ZnRh2O4 (Fd-3m)
functional: ML-r²SCAN+U
linear pressure coefficient of Eg: 9 meV/GPa

BeCaTe2 (Pmmn)
functional: ML-r²SCAN+rVV10
linear pressure coefficient of Eg: -66 meV/GPa

B3CoO6 (Cmc21)
functional: ML-r²SCAN+U
linear pressure coefficient of Eg: 10 meV/GPa

C14Cl18Cu2Br4N2 (P-1)
functional: ML-r²SCAN+rVV10
linear pressure coefficient of Eg: -39 meV/GPa

LaVTaO6 (P-31c)
functional: ML-r²SCAN+U
linear pressure coefficient of Eg: -2 meV/GPa

ScBSe3 (P21/c)
functional: ML-r²SCAN+rVV10
linear pressure coefficient of Eg: -34 meV/GPa

RbSnPS4 (P21/c)
functional: ML-r²SCAN
linear pressure coefficient of Eg: -155 meV/GPa

La5Sc2Cr3Mo5O30 (P-31c)
functional: ML-r²SCAN+U
linear pressure coefficient of Eg: -24 meV/GPa

Al2AsSe4 (P4/nnc)
functional: ML-r²SCAN+rVV10
linear pressure coefficient of Eg: 22 meV/GPa

Pb2MnO4 (I4/mmm)
functional: ML-r²SCAN+U
linear pressure coefficient of Eg: -4 meV/GPa

CsRbSi2Te4 (Fmm2)
functional: ML-r²SCAN+rVV10
linear pressure coefficient of Eg: -85 meV/GPa

Ag2TaOH5 (R3)
functional: ML-r²SCAN
linear pressure coefficient of Eg: -19 meV/GPa

Ta4P8Se3O2 (P-1)
functional: ML-r²SCAN+rVV10
linear pressure coefficient of Eg: -62 meV/GPa

Sr6NbO8 (Fm-3m)
functional: ML-r²SCAN
linear pressure coefficient of Eg: -14 meV/GPa

CsFeCoPdF8 (P-1)
functional: ML-r²SCAN+U
linear pressure coefficient of Eg: -13 meV/GPa

C10H12Gd2O14 (P-1)
functional: ML-r²SCAN+rVV10
linear pressure coefficient of Eg: 11 meV/GPa

Pb3MgS4 (I-43m)
functional: ML-r²SCAN+rVV10
linear pressure coefficient of Eg: -51 meV/GPa

WO(GeO4) (Pna21)
functional: ML-r²SCAN+U
linear pressure coefficient of Eg: 27 meV/GPa

SrBaTi2Ge2O10 (P21)
functional: ML-r²SCAN
linear pressure coefficient of Eg: 13 meV/GPa

GaCa2Co3O8 (R3m)
functional: ML-r²SCAN+U
linear pressure coefficient of Eg: 3 meV/GPa

CrSnRuO6 (P42nm)
functional: ML-r²SCAN+U
linear pressure coefficient of Eg: -5 meV/GPa

AgPS2 (R-3)
functional: ML-r²SCAN
linear pressure coefficient of Eg: -65 meV/GPa

SrBiF5 (C2/c)
functional: ML-r²SCAN
linear pressure coefficient of Eg: 21 meV/GPa

Rb2Sn3O7 (Pnma)
functional: ML-r²SCAN+rVV10
linear pressure coefficient of Eg: 78 meV/GPa